Machine-learning estimates, not calculations

SiC in P63mc, interstitial phosphorus diffusion, 4H, charge +1 by surrogate HSE06 => migration barrier 1.64 eV